# Surrogate-model predictions for possibly hypothetical materials (not calculations)

We ran an ML model of a learned potential on non-crystalline Si0.49Al0.43Sr0.08O1.24N0.31 and found that its ρ_mass is 2.85 g/cm³.

When MgMn4O8 (P21/c) is calculated with ML-r2SCAN+U, the predicted electronic band gap is 1.22 eV.